ML estimates for real and hypothetical materials

BaMgNb2 (I4/m)
functional: ML-r2SCAN meta-GGA
free-carrier plasma frequency: 2.52 eV